Surrogate-model predictions

Within ML-predicted r2SCAN+rVV10, the N-terminated Ta$_2$N($\bar{1}$2$\bar{1}$1)/Ce(001) interface (remark: this method has passed no lab check, and failed one on pairs that react) is found to have a work of separation of 2.98 J/m².
Within ML-predicted r2SCAN+rVV10, a hexagonal Zr(10$\bar{1}$0)/1T-PtTe$_2$(0001) junction is found to have a work of separation of 2.49 J/m².